Surrogate-model predictions

With ML-estimated HSE06, we obtain for the nearest-neighbour configuration of the Li interstitial and substitutional Be on the Hf site in monoclinic HfO2 a binding energy (positive if they attract) (Fermi level at the conduction band's bottom) of 1.27 eV.